ML-r²SCAN+rVV10 predicts that a Zr(0001) contact to 1L arsenene has an unrelaxed W_sep of 4.05 J/m². ML-r²SCAN+rVV10 predicts that monolayer InSe on Pd(100) has an unrelaxed W_sep of 1.38 J/m². ML-r²SCAN+rVV10 predicts that monolayer MoS2 on Ta(111) has an unrelaxed W_sep of 2.30 J/m². ML-r²SCAN+rVV10 predicts that a TiN(110) contact to 1L h-BN has an unrelaxed W_sep of 0.73 J/m².